Estimated by a model fitted to DFT

Within surrogate r²SCAN+rVV10, the hexagonal LaCu₂ (0001)/cubic LaRh₂ (111) interface is found to have a work of separation of 2.83 J/m². the cubic ZrN (100)/monoclinic LuNbO₄ (010) interface was studied in surrogate r²SCAN+rVV10 (remark: this method failed a lab check: work of separation), where its work of separation equals 1.19 J/m². Within surrogate r²SCAN+rVV10, the bcc Na (110)/tetragonal CoPt (100) interface is found to have a work of separation of 2.15 J/m². the fcc Al (111)/cubic Cs₂PtCl₆ (100) interface was studied in surrogate r²SCAN+rVV10 (remark: this method failed a lab check: work of separation), where its work of separation equals 0.21 J/m². the orthorhombic SiS₂ (110)/tetragonal PrOCl (001) interface was studied in surrogate r²SCAN+rVV10, where its work of separation equals 0.24 J/m². Within surrogate r²SCAN+rVV10, the L12 NbIr₃ (110)/orthorhombic SrNbO₃ (010) interface is found to have a work of separation of 3.24 J/m². Pnma Ni3B(001) on Pnma SrY2O4(001) was studied in surrogate r²SCAN+rVV10 (remark: this method failed a lab check: work of separation), where its work of separation equals 1.94 J/m². Within surrogate r²SCAN+rVV10, the B2 ErMg (110)/cubic LaRu₂ (100) interface is found to have a work of separation of 3.09 J/m².